{"compound": "Al-terminated LiAlO2(101)/Sr(111) interface", "method": "ML-r²SCAN+rVV10 with HSE06 band edges", "Schottky barrier to the conduction band [eV]": 1.9}
{"compound": "PbO(001)/NiAl(110) interface", "method": "ML-r²SCAN+rVV10 with HSE06 band edges", "Schottky barrier to the conduction band [eV]": 0.8}
{"compound": "Rh(001) on Sn-ended SrSnO3(010) (orthorhombic perovskite structure)", "method": "ML-r²SCAN+rVV10 with HSE06 band edges", "Schottky barrier to the conduction band [eV]": 1.3}
{"compound": "Ta3N5(110)/Ni(111) interface", "method": "ML-r²SCAN+rVV10 with HSE06 band edges", "Schottky barrier to the conduction band [eV]": 0.5}
{"compound": "Sn(100) on CaF2(111) (fluorite structure)", "method": "ML-r²SCAN+rVV10 with HSE06 band edges", "Schottky barrier to the conduction band [eV]": 3.9}
{"compound": "YPO4(100)/CuAu(101) interface", "method": "ML-r²SCAN+rVV10 with HSE06 band edges", "Schottky barrier to the conduction band [eV]": 3.9}
{"compound": "WO3(001)/Cd(0001) interface", "method": "ML-r²SCAN+rVV10 with HSE06 band edges", "Schottky barrier to the conduction band [eV]": 0.3}
{"compound": "Y(0001) on Sr-ended SrHfO3(101) (orthorhombic perovskite structure)", "method": "ML-r²SCAN+rVV10 with HSE06 band edges", "Schottky barrier to the conduction band [eV]": 1.1}
{"compound": "CdF2(111)/Os(0001) interface", "method": "ML-r²SCAN+rVV10 with HSE06 band edges", "Schottky barrier to the conduction band [eV]": 0.7}
{"compound": "LiTaO3(10−10)/Ca(001) interface", "method": "ML-r²SCAN+rVV10 with HSE06 band edges", "Schottky barrier to the conduction band [eV]": 0.4}
{"compound": "La(111) on Sc2Si2O7(111) (thortveitite structure)", "method": "ML-r²SCAN+rVV10 with HSE06 band edges", "Schottky barrier to the conduction band [eV]": 1.4}
{"compound": "MgGa2O4(001)/Pb(111) interface", "method": "ML-r²SCAN+rVV10 with HSE06 band edges", "Schottky barrier to the conduction band [eV]": 1.3}